Estimates for ideal, clean interfaces

surrogate r²SCAN+rVV10 run on NiAs(10-11)/TaN(10-10) (P-6m2) finished: work of separation = 1.6 J/m²
surrogate r²SCAN+rVV10 run on Fm-3m Au(111) on I4/mcm SrS2(112) (remark: this method failed a lab check: work of separation) finished: work of separation = 1 J/m²
surrogate r²SCAN+rVV10 run on Pm-3m ScRh3(100) on I-4 ZnAl2Te4(100) (remark: this method failed a lab check: work of separation) finished: work of separation = 2.5 J/m²
surrogate r²SCAN+rVV10 run on YB6(110)/Cu2SiS3(010) (remark: this method failed a lab check: work of separation) finished: work of separation = 1.5 J/m²